Formula & Space group & Functional & Static dielectric constant \\
\hline
ZnSnF6 & R-3 & ML-r²SCAN & 5.9 \\
orthorhombic Cu2SrSe2 & No. 62 & ML-r²SCAN & 16 \\
monoclinic CuRbTe & No. 12 & ML-r²SCAN and r²SCAN+rVV10 & 8 \\
rhombohedral W9Am2O18 & No. 167 & ML-GGA-PBEsol & 19 \\
monoclinic IrCoSr3O6 & No. 15 & ML-r²SCAN+U and HSE06 & 13 \\
triclinic GaAlZnTeSe3 & No. 1 & ML-r²SCAN and r²SCAN+rVV10 & 10 \\
monoclinic BiVSeO3 & No. 15 & ML-r²SCAN & 39 \\
Ba2Ca3O5 & P21/m & ML-r²SCAN+U and HSE06 & 22 \\
Cu5V2Te10 & P3221 & ML-r²SCAN+U, with HSE06's ε∞ & 14 \\
KNa2AuO2 & C2/c & ML-r²SCAN & 8 \\
monoclinic TiSi8N12 & No. 6 & ML-r²SCAN & 9 \\
rhombohedral ThIn2O5 & No. 146 & ML-r²SCAN & 18 \\